Neural-network predictions for materials that may not exist.

ML-r²SCAN predicts that Mg3Ta2Al18 (#227) has an average linear thermal expansion coefficient at 300 K of 13.2 ×10⁻⁶ K⁻¹.

ML-r2SCAN, quasi-harmonic to first order gives Hf3Th3UWN12 (#14) a mean linear thermal expansion coefficient at 300 K from r2SCAN of 7.4 ×10⁻⁶ K⁻¹.

ML-r2SCAN, quasi-harmonic to first order gives TiZn3Ga3 (#166) a mean linear thermal expansion coefficient at 300 K from r2SCAN of 14.6 ×10⁻⁶ K⁻¹.

ML-r2SCAN, quasi-harmonic to first order gives Pa3Ge (Pm-3m) a mean linear thermal expansion coefficient at 300 K from r2SCAN of 9.3 ×10⁻⁶ K⁻¹.